ML-r2SCAN+U predicts that monoclinic Cu2MgMn2O6 (C2/m, no. 12) has a bulk modulus K of 113 GPa.

ML-r2SCAN+rVV10 gives 56.9Al2O3-37.4SiO2-5.7La2O3 glass (mol%) (remark: a learned potential made the glass) an E-modulus of 118 GPa.

ML-r2SCAN+rVV10 gives the Ru(0001)/CaWO4(001) interface (remark: this method failed a lab check) a work of separation W_sep of 0.97 J/m^2.

ML-DFT (r2SCAN) predicts that cubic TiFe4Ir (F-43m, no. 216) has a modulus of elasticity in shear of 90 GPa.

ML-r2SCAN+rVV10 with HSE06 band edges predicts that the monolayer BiOBr/TaC(100) interface (remark: this method failed a lab check) has a Schottky barrier Φn of -0.59 eV.

ML-r2SCAN with HSE06's shift gives Sb46Ag12Se27S15 glass (remark: a learned potential made the glass; this method failed a lab check) a predicted band gap energy by the Tauc method of 0.67 eV.

ML-r2SCAN+rVV10 predicts that the (211) surface of Cs2SrGeTe4 (I-42m) has a surface formation energy of 0.34 J/m^2.

ML-hybrid DFT (HSE06) gives the (110) facet of orthorhombic K2Pd3S4 (Fddd, no. 70) (from the bulk band edges) an ionization potential of 5.26 eV.

ML-DFT (r2SCAN) gives YIn2Al (P4/mmm) a predicted electronic band gap of 0.00 eV.

ML-r2SCAN+U predicts that BaLaCuRuO6 (I-4) has an electron effective mass m* of 2.54 m₀.

ML-hybrid DFT (HSE06) predicts that orthorhombic NaZn2ReN4 (Pmn2_1, no. 31) has a predicted electronic band gap of 3.14 eV.

ML-hybrid DFT (HSE06) predicts that amorphous As37Si8Se55 (remark: a learned potential made the glass) has a predicted E_gap (excl. tail states) of 2.32 eV.